Estimates, from a fitted model

Each compound, then its ML-estimated static dielectric constant ε(0)
TaSb₀.₂Fe₀.₈O₄ is 30
GdFe2ClO4 (P4/mmm) is 16
MnNa₂O₃ is 10
WIn₂O₆ is 24
Sm2NiO4 is 24
Eu6Ti2Co2Pt6O27 is 17
SnSmO₃ (Pnma, orthorhombic) is 19
Ba2YbTa0.6Nb0.4Ce0.018O6.04 is 32
GaCa₄B₃O₁₀ is 9
NiSr₂Si₂O₇ is 8
VH₅ is 7.8
BiWMoClO₈ (I4₁/a, tetragonal) is 22
O₁.₉SiTe₀.₁ is 4.7
Pr2MnCoO6 is 18
Al₀.₃Sc₀.₇N is 33
PtMo₃Rb₂O₈ is 13
Ge0.8Ti0.2O2 is 23
PrBa₂Se₆Sb is 26
Bi0.13Y0.87VO4 is 13
Ta₆Ba₃Li₆Si₂O₂₅ is 39
SrZr₀.₇Ti₀.₃O₃ is 68
TaTiRhO6 is 32
Ca4TmRh3O10 (Cm) is 14
Nb₅Na₂SmO₁₅ is 34